Estimated by a model fitted to DFT

We ran ML-predicted r2SCAN+rVV10 on Pm-3m NiAl(110) on P63mc PbI2(0001) [4H polytype] (remark: this method failed a lab check: work of separation) and found that its work of separation is 0.27 J/m².
We ran ML-predicted r2SCAN+rVV10 on a film of R$\bar{3}$c InBO$_{3}$ (10$\bar{1}$4) on Pnma TlAgTe (100) and found that its work of separation is 0.54 J/m².
We ran ML-predicted r2SCAN+rVV10 on a film of P$\bar{6}$m2 MoC (10$\bar{1}$1) on Pmn2$_{1}$ Cu$_{3}$AsS$_{4}$ (010) (remark: this method failed a lab check: work of separation) and found that its work of separation is 2.93 J/m².
We ran ML-predicted r2SCAN+rVV10 on a film of Pm$\bar{3}$n Mo$_{3}$Ge (100) on P2$_{1}$/m TiS$_{3}$ (001) (remark: this method failed a lab check: work of separation) and found that its work of separation is 2.43 J/m².
When a film of P6/mmm NdGa$_{2}$ (0001) on P4$_{2}$/nmc ZrO$_{2}$ (001) is calculated with ML-predicted r2SCAN+rVV10 (remark: this method failed a lab check: work of separation), the work of separation is 1.8 J/m².
When a film of Pm$\bar{3}$m MgPd (111) on Fm$\bar{3}$m Ar (100) is calculated with ML-predicted r2SCAN+rVV10 (remark: this method failed a lab check: work of separation), the work of separation is 0.19 J/m².
We ran ML-predicted r2SCAN+rVV10 on a film of P$\bar{3}$m1 SnS$_{2}$ (0001) on R$\bar{3}$m Bi$_{2}$Se$_{3}$ (0001) and found that its work of separation is 0.21 J/m².
We ran ML-predicted r2SCAN+rVV10 on a film of Fm$\bar{3}$m NiSi$_{2}$ (110) on F$\bar{4}$3m YPtSb (110) (remark: this method failed a lab check: work of separation) and found that its work of separation is 1.91 J/m².
We ran ML-predicted r2SCAN+rVV10 on a film of Fm$\bar{3}$m Ir (100) on Fm$\bar{3}$m CsF (110) (remark: this method failed a lab check: work of separation) and found that its work of separation is 0.7 J/m².
We ran ML-predicted r2SCAN+rVV10 on P63mc MoN(11-20) on C2/m Pt3Si(110) and found that its work of separation is 3.66 J/m².
When a film of P6$_{3}$/mcm Y$_{5}$Ge$_{3}$ (0001) on P4$_{1}$2$_{1}$2 SiO$_{2}$ (101) is calculated with ML-predicted r2SCAN+rVV10 (remark: this method failed a lab check: work of separation), the work of separation is 3.3 J/m².
When a film of P6$_{3}$/mmc VP (10$\bar{1}$0) on Pm$\bar{3}$m TiTc (110) is calculated with ML-predicted r2SCAN+rVV10, the work of separation is 4.04 J/m².